At the ML-DFT-r2SCAN level, the (0 1 0) surface of SrLaZnTaO₆ [Pc, No. 7] shows an IP of 6.09 eV.
According to ML-DFT-r2SCAN, Si and V on each other's sites in Si3VN4 [Pm-3m] (charge: 0) has a formation energy of a pair of neighbouring anti-site defects of 0.11 eV.